Estimates from a network trained on simulations for real and hypothetical materials (not first-principles results).

| Formula | Space group | Theory | Estimated band gap in the presence of spin-orbit coupling [eV] |
|---|---|---|---|
| Rb2Mn2VSe4 | C2/m | ML-HSE06 | 2.4 |